Task: estimate the ML-r2SCAN+rVV10 result for Cu$_{3}$Au (111)/W$_{5}$Si$_{3}$ (101) (remark: this method failed a lab check).
Answer: interface separation energy 3.3 J m⁻²

Q: What does ML-r2SCAN+rVV10 give for Cu (001)/C49-structured TiSi$_{2}$ (111) (remark: this method failed a lab check)?
A: The interface separation energy is 2.8 J m⁻².

Task: estimate the ML-r2SCAN+rVV10 result for TiN(001) on TiAl-ended Ti3AlN(001) (antiperovskite structure) (remark: this method failed a lab check).
Answer: interface separation energy 2.2 J m⁻²

Q: What does ML-r2SCAN+rVV10 give for Ni(111) on NbC(110) (rock salt structure) (remark: this method failed a lab check)?
A: The interface separation energy is 4.4 J m⁻².

Q: What does ML-r2SCAN+rVV10 give for Ir (001)/Mo$_{2}$N (100) (remark: this method failed a lab check)?
A: The interface separation energy is 4.8 J m⁻².

Task: estimate the ML-r2SCAN+rVV10 result for Al$_{3}$Sc (111)/Zr-ended SrZrO$_{3}$ (101) (remark: this method failed a lab check).
Answer: interface separation energy 1.3 J m⁻²

Task: estimate the ML-r2SCAN+rVV10 result for Sn (100)/LiCl (001) (remark: this method failed a lab check).
Answer: interface separation energy 0.3 J m⁻²

Task: estimate the ML-r2SCAN+rVV10 result for Pb (111)/graphite-structured C (0001) (remark: this method failed a lab check).
Answer: interface separation energy 0.4 J m⁻²

Task: estimate the ML-r2SCAN+rVV10 result for Ag (111)/Ta$_{2}$Si (101) (remark: this method failed a lab check).
Answer: interface separation energy 2.6 J m⁻²

Q: What does ML-r2SCAN+rVV10 give for RuAl (110)/HfN (001) (remark: this method failed a lab check)?
A: The interface separation energy is 3.5 J m⁻².

Task: estimate the ML-r2SCAN+rVV10 result for Rh (111)/NbO (110) (remark: this method failed a lab check).
Answer: interface separation energy 4.0 J m⁻²

Q: What does ML-r2SCAN+rVV10 give for Pt$_{3}$Sn (111)/Al-ended Ti$_{2}$AlN (0001) (remark: this method failed a lab check)?
A: The interface separation energy is 3.7 J m⁻².

Task: estimate the ML-r2SCAN+rVV10 result for Ag(111) on Nb-ended NbB2(0001) (aluminium diboride structure) (remark: this method failed a lab check).
Answer: interface separation energy 3.3 J m⁻²

Q: What does ML-r2SCAN+rVV10 give for Li(110) on Li2SiO3(100) (lithium metasilicate structure) (remark: this method failed a lab check)?
A: The interface separation energy is 0.5 J m⁻².

Q: What does ML-r2SCAN+rVV10 give for Re (0001)/Ta$_{2}$Si (101) (remark: this method failed a lab check)?
A: The interface separation energy is 5.0 J m⁻².

Task: estimate the ML-r2SCAN+rVV10 result for Sc (0001)/CaSnO$_{3}$ (001) (remark: this method failed a lab check).
Answer: interface separation energy 4.6 J m⁻²

Task: estimate the ML-r2SCAN+rVV10 result for In (101)/Pt$_{2}$Si (112) (remark: this method failed a lab check).
Answer: interface separation energy 2.1 J m⁻²

Task: estimate the ML-r2SCAN+rVV10 result for Ce(111) on Ti-ended Ti2GaC(0001) (211 MAX structure) (remark: this method failed a lab check).
Answer: interface separation energy 3.2 J m⁻²

Task: estimate the ML-r2SCAN+rVV10 result for TiN (001)/LiYF$_{4}$ (112) (remark: this method failed a lab check).
Answer: interface separation energy 0.7 J m⁻²

Q: What does ML-r2SCAN+rVV10 give for Li(110) on Al2O3(11−20) (corundum structure) (remark: this method failed a lab check)?
A: The interface separation energy is 1.5 J m⁻².

Q: What does ML-r2SCAN+rVV10 give for Al$_{3}$Sc (111)/TeO$_{2}$ (101) (remark: this method failed a lab check)?
A: The interface separation energy is 2.8 J m⁻².

Task: estimate the ML-r2SCAN+rVV10 result for Nb (110)/WB (110) (remark: this method failed a lab check).
Answer: interface separation energy 4.6 J m⁻²

Task: estimate the ML-r2SCAN+rVV10 result for Sn(100) on HfN(110) (rock salt structure) (remark: this method failed a lab check).
Answer: interface separation energy 2.2 J m⁻²

Task: estimate the ML-r2SCAN+rVV10 result for V(110) on CoSi(110) (FeSi structure) (remark: this method failed a lab check).
Answer: interface separation energy 4.5 J m⁻²